## C4H4CuIN2S (space group P-1)
ML-HSE results
predicted band gap E_g: 2.54 eV

## RaBr2·2H2O (space group C2/c)
ML-r²SCAN results
E_form: -1.56 eV atom⁻¹

## Y18TiZn15Ag15Ru3 (space group C2/m)
ML-r²SCAN results
plasma frequency: 2.26 eV

## GaAl2As3 (space group Cc), substitutional Se on the As site, optimal growth conditions for forming the defect
ML-r2SCAN with HSE06 band edges results
remark: further charges may be stable
formation energy (E_F = E_g/2): 0.50 eV

## LuBiHf2O7 (space group Pm)
ML-r²SCAN results
bulk elastic modulus: 151 GPa

## 1L-GaSe contacted by ZrN(100)
ML-r2SCAN+rVV10 results
rigid work of separation: 1.21 J m-2

## Ba3Ag2Zn2P4 (space group P-3m1)
ML-r²SCAN results
predicted band gap E_g: 0.00 eV

## Li9Sr8ZnGa8Al12Si2N31 (space group P1)
ML-r²SCAN results
E_form: -1.09 eV atom⁻¹

## LiSeH·H2Se(1 1 0) slab (space group C2/m)
ML-r2SCAN+rVV10 results
ionization potential: 5.95 eV

## amorphous Ge45Sb30Te25
ML-r2SCAN+rVV10 results
remark: a learned potential made the glass
material density: 5.68 g cm⁻³

## Zr2Pd3Ag(1 0 0) slab (space group P4mm)
ML-r²SCAN results
E_vac − E_F: 4.13 eV

## GdMnNi2Sb2 (space group R-3m), neutral Sb vacancy, Sb-rich conditions
ML-r²SCAN results
ΔE_f: 3.32 eV

## CuMnAlF6 (space group P-31c)
ML-r2SCAN+U results
hole effective mass: 18.1 mₑ

## Pd12Pt5Au (space group Amm2)
ML-r²SCAN results
predicted band gap E_g: 0.00 eV

## Cd2BeO3 (space group P21)
ML-r²SCAN results
remark: without LO-TO splitting
maximum zone-center phonon frequency (no LO-TO splitting): 762 cm^-1

## FrRb2SiF7 (space group Cm)
ML-r²SCAN results
electron band mass: 0.51 mₑ

## Cu2FeI4 (space group I-42m)
ML-r2SCAN+U+rVV10 results
remark: without LO-TO splitting
maximum zone-center phonon frequency (no LO-TO splitting): 200 cm^-1

## CaSnxTi1−xO3 (x = 0.25)–Sr0.5Pb0.5Hf0.25Ti0.75O3 heterointerface (substrate: AgTaO3(001))
an ML model of a dielectric-dependent hybrid + spin-orbit coupling results
remark: this method failed a lab check
conduction band discontinuity ΔE_c (positive if higher in the second layer): -0.25 eV

## In0.4375Ga0.5625As/Al0.625Ga0.375As0.75Sb0.25 on GaAs0.19P0.81(110)
ML-HSE06 + spin-orbit coupling results
remark: this method failed a lab check
valence band discontinuity ΔE_v (positive if higher in the first layer): 0.07 eV

## LaPd2Al4 (space group C2/c)
ML-r²SCAN results
E_form: -0.78 eV atom⁻¹

## Bi2NiMnO6 (bismuth nickel manganese oxide) (space group Pc), (0 1 0) facet, from the bulk band edges
ML-HSE results
ionization potential: 6.33 eV

## YSi2(10-11) (P6/mmm) contact on LaGaO3(001) (Pnma)
ML-r2SCAN+rVV10 with HSE06 band edges results
remark: this method failed a lab check
Schottky barrier height for electrons: 1.59 eV

## amorphous Si49Y45Fe6 oxide
ML-r2SCAN+rVV10 results
remark: a learned potential made the glass
material density: 3.92 g cm⁻³

## Fm-3m CdF2(111) on Pnma Ca2Ge(001)
ML-r2SCAN+rVV10 results
remark: this method failed a lab check
ideal work of separation: 1.64 J m-2